Surrogate-model predictions for possibly hypothetical materials:

Ba$_2$OTe(001)/Na$_2$Se(111) heterointerface, coincidence cell 2 by ML-r²SCAN+rVV10 with HSE06 band edges => valence band offset ΔE$_v$ (positive if lower in Na$_2$Se) 0.42 eV
P-43m Cu3NbS4(100) on R-3m CdCN2(01-12) by ML-r²SCAN+rVV10 with HSE06 band edges => valence band offset ΔE$_v$ (positive if lower in CdCN$_2$) 0.11 eV
Ga$_2$Te$_5$(101)/PbSe(110) heterointerface by ML-r²SCAN+rVV10 with HSE06 band edges => valence band offset ΔE$_v$ (positive if lower in PbSe) -0.34 eV
MgBr$_2$(0001)/BaAl$_2$O$_4$(0001) heterointerface by ML-r²SCAN+rVV10 with HSE06 band edges => valence band offset ΔE$_v$ (positive if lower in BaAl$_2$O$_4$) -1.31 eV
Ca$_4$As$_2$O(001)/In$_2$AsP(100) (P$\bar{4}$m2) [zincblende (110)] heterointerface by ML-r²SCAN+rVV10 with HSE06 band edges => valence band offset ΔE$_v$ (positive if lower in In$_2$AsP) -0.04 eV
ZnGa$_2$Se$_4$(001)/NaErS$_2$(10$\bar{1}$4) heterointerface by ML-r²SCAN+rVV10 with HSE06 band edges (remark: 4f levels left out) => valence band offset ΔE$_v$ (positive if lower in NaErS$_2$) 0.93 eV
BeO(11$\bar{2}$0)/Ga$_2$AsP(112) [zincblende (110)] heterointerface by ML-r²SCAN+rVV10 with HSE06 band edges => valence band offset ΔE$_v$ (positive if lower in Ga$_2$AsP) -3.86 eV
La$_2$Si$_2$O$_7$(001)/rhombohedral Ga$_2$O$_3$(0001) heterointerface by ML-r²SCAN+rVV10 with HSE06 band edges => valence band offset ΔE$_v$ (positive if lower in Ga$_2$O$_3$) -0.03 eV
As$_2$S$_3$(010)/CaF$_2$(111) heterointerface by ML-r²SCAN+rVV10 with HSE06 band edges => valence band offset ΔE$_v$ (positive if lower in CaF$_2$) 3.43 eV
CdO(100)/KMgF$_3$(100) heterointerface by ML-r²SCAN+rVV10 with HSE06 band edges => valence band offset ΔE$_v$ (positive if lower in KMgF$_3$) 3.48 eV
WO$_3$(001)/Li$_2$PdO$_2$(001) heterointerface, coincidence cell 2 by ML-r²SCAN+rVV10 with HSE06 band edges => valence band offset ΔE$_v$ (positive if lower in Li$_2$PdO$_2$) -1.36 eV
TaRuSb(110)/GeS(001) heterointerface by ML-r²SCAN+rVV10 with HSE06 band edges => valence band offset ΔE$_v$ (positive if lower in GeS) 0.13 eV
c-BN(110)/NaRhO$_2$(10$\bar{1}$4) heterointerface by ML-r²SCAN+rVV10 with HSE06 band edges => valence band offset ΔE$_v$ (positive if lower in NaRhO$_2$) -1.33 eV
Y$_2$SiO$_5$(20$\bar{1}$)/BeSiN$_2$(100) heterointerface by ML-r²SCAN+rVV10 with HSE06 band edges => valence band offset ΔE$_v$ (positive if lower in BeSiN$_2$) -1.32 eV
Ca$_2$Ge(100)/Mg$_2$PN$_3$(100) heterointerface by ML-r²SCAN+rVV10 with HSE06 band edges => valence band offset ΔE$_v$ (positive if lower in Mg$_2$PN$_3$) 2.41 eV
SiSe$_2$(010)/CsF(100) heterointerface by ML-r²SCAN+rVV10 with HSE06 band edges => valence band offset ΔE$_v$ (positive if lower in CsF) 0.78 eV